tetragonal Ti9GaCu2TeSe21 in P4/nmm | ML-r2SCAN+rVV10 | bulk modulus: 43 GPa
monoclinic Al2Pd(AsO4)2 in C2/m | ML-r2SCAN+rVV10 | bulk modulus: 102 GPa
orthorhombic La5In in Cmmm | ML-r2SCAN meta-GGA | bulk modulus: 31 GPa
monoclinic Ca21Ho14Zn2Ni3Pb21 in Pm | ML-r2SCAN meta-GGA | bulk modulus: 45 GPa
orthorhombic ordered Mg0.25Hg0.5Cd0.25S in Cmm2 | ML-r2SCAN+rVV10 | bulk modulus: 62 GPa
tetragonal Sc2Mg2Ag in I4/mmm | ML-r2SCAN meta-GGA | bulk modulus: 58 GPa
tetragonal Ti3CoNi2 in P4/mmm | ML-r2SCAN meta-GGA | bulk modulus: 164 GPa
tetragonal Ca2Ni3CuGa4 in P-4m2 | ML-r2SCAN meta-GGA | bulk modulus: 93 GPa